Neural-network predictions for real and hypothetical materials (not simulated directly):

When C33H24N4 (P1) is calculated with ML-HSE, the estimated band gap is 2.8 eV.